Approximate values from a learned model for materials that may not exist (not first-principles results)

| Compound | Symmetry | System | Theory | Remark | Result |
|---|---|---|---|---|---|
| amorphous As79Al21 oxide | - | - | ML-r2SCAN meta-GGA | a learned potential made the glass | formation energy -2.10 eV per atom |
| Ge3N4 | P63/m | P on N's site | an ML model of the study of a defect (r2SCAN, against HSE06's band edges) | further charges may be stable | defect formation energy at mid-gap under the most favorable growth conditions 2.56 eV |